Estimated by a model fitted to DFT

Calculations on a Sc_Hf substitution beside arsenic replacing an oxygen atom in monoclinic HfO2 with surrogate HSE06 yield a stabilization energy of the pair in As_O(-1) + Sc_Hf(-1) → As_O–Sc_Hf(-2) of -0.12 eV.